These calculated values have been blurred a little, so none is exact

With approximate HSE, we obtain for the O-Sn pair (Oᵢ–Sn(Hf)) in monoclinic hafnium oxide [P2₁/c] a (0/−2) CTL above the VBM of 1.98 eV.